Learned estimates of DFT results for real and hypothetical materials (not simulated directly):

| compound | symmetry | method | B_0 [GPa] |
|---|---|---|---|
| InHfNbO6 | P321 | ML-DFT-r2SCAN | 191 |
| Sc3TiRh4 | R-3m | ML-DFT-r2SCAN | 159 |
| V4Rh2Pt3 | C2/m | ML-DFT-r2SCAN | 223 |
| Sr3Ge5 | P-62m | ML-DFT-r2SCAN | 44.4 |
| NaTi5B3O8 | Fd-3m | ML-DFT-r2SCAN | 187 |
| Ba17Ta11Ti2O48 | Cmce | ML-DFT-r2SCAN | 115 |
| YMo2N3 | P63/mcm | ML-DFT-r2SCAN | 264 |
| Cs2MgS3 | P-1 | ML-DFT-r2SCAN | 16.0 |